Properties predicted by machine learning for known or invented materials (not first-principles results):

At the ML-r²SCAN+rVV10 with HSE06 band edges level, the interface between Cd(0001) and LiTaO$_3$(10$\bar{1}$0) shows an n-type Schottky barrier height of 0.9 eV.
At the ML-r²SCAN+rVV10 with HSE06 band edges level, the interface between Ag(111) and Y$_2$O$_3$(110) shows an n-type Schottky barrier height of 2.8 eV.
At the ML-r²SCAN+rVV10 with HSE06 band edges level, the interface between Mg(0001) and BaSO$_4$(100) shows an n-type Schottky barrier height of 2.2 eV.
According to ML-r²SCAN+rVV10 with HSE06 band edges, Re(0001) on LaOCl(001) (matlockite structure) has an n-type Schottky barrier height of 1.7 eV.
At the ML-r²SCAN+rVV10 with HSE06 band edges level, the interface between Tl(0001) and SrF$_2$(111) shows an n-type Schottky barrier height of 3.0 eV.
At the ML-r²SCAN+rVV10 with HSE06 band edges level, the interface between Au(111) and ThO$_2$(111) shows an n-type Schottky barrier height of 3.4 eV.
According to ML-r²SCAN+rVV10 with HSE06 band edges, Cr(110) on Sc2Si2O7(111) (thortveitite structure) has an n-type Schottky barrier height of 1.8 eV.
According to ML-r²SCAN+rVV10 with HSE06 band edges, the interface between Pb(001) and LiYF$_4$(101) has an n-type Schottky barrier height of 3.9 eV.